Estimates for ideal, clean interfaces

Pnnm PtGe2(110) deposited on P6_3mc CdS(0001)A was studied in ML-estimated r²SCAN+rVV10 (remark: this method failed a lab check: work of separation), where its ideal work of separation equals 0.91 J/m2. R-3m RbYS2(0001) deposited on R-3m RbLuS2(0001) was studied in ML-estimated r²SCAN+rVV10, where its ideal work of separation equals 1.27 J/m2. the orthorhombic perovskite-structured LaScO3(100)–Sc(0001) interface was studied in ML-estimated r²SCAN+rVV10 (remark: this method failed a lab check: a work of adhesion's change between two substrates), where its ideal work of separation equals 2.18 J/m2. Pm-3m BaSnO3(100) deposited on F-43m Li2AgSb(100) was studied in ML-estimated r²SCAN+rVV10, where its ideal work of separation equals 2.13 J/m2. R32 Ni3Se2(10-11) on P6/mmm LaCu2(10-11) was studied in ML-estimated r²SCAN+rVV10, where its ideal work of separation equals 1.8 J/m2. Within ML-estimated r²SCAN+rVV10, P6_3/mmc WS2(0001) deposited on P-42_1m BaTe3(101) is found to have an ideal work of separation of 0.26 J/m2. P-6m2 WC(10-10) deposited on Pmmn TaNi3(010) was studied in ML-estimated r²SCAN+rVV10, where its ideal work of separation equals 4.84 J/m2. Within ML-estimated r²SCAN+rVV10, Pnnm CuSe2(010) deposited on P4_2/nmc HfO2(100) (remark: this method failed a lab check: work of separation) is found to have an ideal work of separation of 0.7 J/m2.